Surrogate-model predictions

Q: What does estimated r2SCAN+rVV10 give for F-43m BAs(110) on Pnma NdScO3(001)?
A: The interface separation energy is 1.72 J/m².

Task: estimate the estimated r2SCAN+rVV10 result for Pm-3m TiRu(100) on P63/mmc LiO(10-12) (remark: this method failed a lab check: work of separation).
Answer: interface separation energy 8.23 J/m²

Q: What does estimated r2SCAN+rVV10 give for SrZn$_{2}$As$_{2}$(10-11) (P-3m1) with a Ti$_{3}$InN(100) (Pm-3m) overlayer (remark: this method failed a lab check: work of separation)?
A: The interface separation energy is 1.93 J/m².

Q: What does estimated r2SCAN+rVV10 give for TbPO$_{4}$(110) (I4$_{1}$/amd) with a BaNbO$_{3}$(111) (Pm-3m) overlayer (remark: this method failed a lab check: work of separation)?
A: The interface separation energy is 1.8 J/m².

Task: estimate the estimated r2SCAN+rVV10 result for Nb$_{2}$GaC(0001) (P6$_{3}$/mmc) with a Sn(101) (I4$_{1}$/amd) overlayer.
Answer: interface separation energy 3.37 J/m²

Task: estimate the estimated r2SCAN+rVV10 result for NiSi$_{2}$(111) (Fm-3m) with a MnGa(001) (P4/mmm) overlayer.
Answer: interface separation energy 3.16 J/m²

Task: estimate the estimated r2SCAN+rVV10 result for Rb$_{3}$AuO(110) (Pm-3m) with a Mo$_{5}$Si$_{3}$(110) (I4/mcm) overlayer (remark: this method failed a lab check: work of separation).
Answer: interface separation energy 1.1 J/m²

Q: What does estimated r2SCAN+rVV10 give for Im-3m K(100) on Pm-3m RuAl(111)?
A: The interface separation energy is 1.46 J/m².

Task: estimate the estimated r2SCAN+rVV10 result for TiSe$_{2}$(0001) (P-3m1) with a Sc$_{3}$InN(111) (Pm-3m) overlayer.
Answer: interface separation energy 2.02 J/m²

Q: What does estimated r2SCAN+rVV10 give for I4/mcm W5Si3(101) on Pm-3m Sr3BiN(110) (remark: this method failed a lab check: work of separation)?
A: The interface separation energy is 1.43 J/m².

Task: estimate the estimated r2SCAN+rVV10 result for ZnRh$_{2}$O$_{4}$(100) (Fd-3m) with a TiRu(100) (Pm-3m) overlayer (remark: this method failed a lab check: work of separation).
Answer: interface separation energy 5.87 J/m²

Q: What does estimated r2SCAN+rVV10 give for P63mc MoN(11-20) on Fm-3m Mg2Sn(111) (remark: this method failed a lab check: work of separation)?
A: The interface separation energy is 1.86 J/m².

Q: What does estimated r2SCAN+rVV10 give for ScGe$_{2}$(010) (Cmcm) with a Li(100) (Im-3m) overlayer?
A: The interface separation energy is 2.32 J/m².

Q: What does estimated r2SCAN+rVV10 give for Fm-3m NbN(100) on R-3m CaCN2(01-12) (remark: this method failed a lab check: work of separation)?
A: The interface separation energy is 0.97 J/m².

Task: estimate the estimated r2SCAN+rVV10 result for Be(10-10) (P6$_{3}$/mmc) with a CuAl$_{2}$(211) (I4/mcm) overlayer.
Answer: interface separation energy 2.62 J/m²

Q: What does estimated r2SCAN+rVV10 give for AlF$_{3}$(0001) (R-3c) with a W$_{5}$Si$_{3}$(101) (I4/mcm) overlayer (remark: this method failed a lab check: work of separation)?
A: The interface separation energy is 0.6 J/m².

Q: What does estimated r2SCAN+rVV10 give for Ni$_{2}$Ge(100) (Pnma) with a Nb$_{5}$Si$_{3}$(110) (I4/mcm) overlayer?
A: The interface separation energy is 4.05 J/m².

Task: estimate the estimated r2SCAN+rVV10 result for Pnma Sb2Se3(101) on Fm-3m NaCl(110).
Answer: interface separation energy 0.21 J/m²

Task: estimate the estimated r2SCAN+rVV10 result for InSe(0001) (P6$_{3}$/mmc) with a LiTl(110) (Pm-3m) overlayer (remark: this method failed a lab check: work of separation).
Answer: interface separation energy 0.47 J/m²

Task: estimate the estimated r2SCAN+rVV10 result for ZrO$_{2}$(110) (Fm-3m) with an YIr$_{2}$(100) (Fd-3m) overlayer (remark: this method failed a lab check: work of separation).
Answer: interface separation energy 2.2 J/m²

Q: What does estimated r2SCAN+rVV10 give for LaCrO3 (001) (Pnma) on an YAlO3 (001) (Pnma) substrate?
A: The interface separation energy is 3.51 J/m².

Q: What does estimated r2SCAN+rVV10 give for TiSe$_{2}$(0001) (P-3m1) with a ThP(100) (Fm-3m) overlayer?
A: The interface separation energy is 1.22 J/m².

Q: What does estimated r2SCAN+rVV10 give for Pd(111) deposited on Li-terminated LiAlO$_{2}$(101) (remark: this method failed a lab check: a work of adhesion's change between two substrates)?
A: The work of interfacial separation per unit area is 0.77 J/m².

Q: What does estimated r2SCAN+rVV10 give for ScNiSb(110) (F-43m) with a Zn(0001) (P6$_{3}$/mmc) overlayer (remark: this method failed a lab check: work of separation)?
A: The interface separation energy is 1.5 J/m².

Q: What does estimated r2SCAN+rVV10 give for Pm-3m PaIr3(110) on F-43m YNiSb(110) (remark: this method failed a lab check: work of separation)?
A: The interface separation energy is 3.55 J/m².

Q: What does estimated r2SCAN+rVV10 give for Bi$_{2}$GeTe$_{4}$(0001) (R-3m) with a Zr$_{5}$Te$_{4}$(100) (I4/m) overlayer (remark: this method failed a lab check: work of separation)?
A: The interface separation energy is 0.36 J/m².

Q: What does estimated r2SCAN+rVV10 give for V(100) (Im-3m) with a Zr$_{5}$Al$_{3}$C(10-10) (P6$_{3}$/mcm) overlayer?
A: The interface separation energy is 3.5 J/m².

Task: estimate the estimated r2SCAN+rVV10 result for Ra(110) (Im-3m) with a NbRu(101) (P4/mmm) overlayer.
Answer: interface separation energy 1.71 J/m²

Task: estimate the estimated r2SCAN+rVV10 result for Nb(110) on ZnO(11−20) (wurtzite structure) (remark: this method failed a lab check: a work of adhesion's change between two substrates).
Answer: work of interfacial separation per unit area 2.54 J/m²

Task: estimate the estimated r2SCAN+rVV10 result for P42/mnm RuO2(100) on Cmcm Y3Ge4(001).
Answer: interface separation energy 3.12 J/m²

Q: What does estimated r2SCAN+rVV10 give for Bi$_{3}$Se$_{4}$(0001) (R-3m) with a Zr$_{5}$Te$_{4}$(100) (I4/m) overlayer?
A: The interface separation energy is 0.92 J/m².

Task: estimate the estimated r2SCAN+rVV10 result for P4/mmm FePt(001) on Pnnm RuAs2(101) (remark: this method failed a lab check: work of separation).
Answer: interface separation energy 3.45 J/m²